Estimates, from a fitted model

For each compound: ML-estimated Debye characteristic temperature [kelvins]; ML-estimated volume per atom [Å³]; ML-estimated shear modulus [GPa]; ML-estimated highest phonon frequency [cm⁻¹]
Ca2.985Ag0.015Sb2: 241, 31, 22.2, 222
GeReTa: 303, 15.6, 101, 270
CrP₁.₈As₀.₂: 667, 13.3, 130, 508
Li₂Nb₂OYb₂: 254, 18.2, 35.4, 511
SrZnAsF: 323, 19.3, 34.0, 290
B₂.₂₈Mo₅P₀.₇₂: 499, 12.1, 140, 616
Ce5Ga4Hg5: 192, 24, 31.0, 169
Ba₂Co₄O₈Y: 354, 13.9, 43.6, 656
GeTiV₂: 457, 14.5, 79, 329
Ba₀.₉₃₁Sr₀.₀₄₉Fe₄Sb₁₂.₀₈: 293, 23, 54, 244
RbZn4Pd: 217, 20, 19.7, 215
Ag6B4C3O12: 256, 12.1, 16.4, 1825
Ga₂Ni₃Pr: 357, 15.6, 55, 270
Na₀.₈₈Nb₃Br₃.₆₁O₀.₃₉: 194, 24, 17.8, 450
CSeTi2: 621, 13.4, 108, 593
BInPd₂ (space group Fm-3m): 256, 13.9, 47.8, 577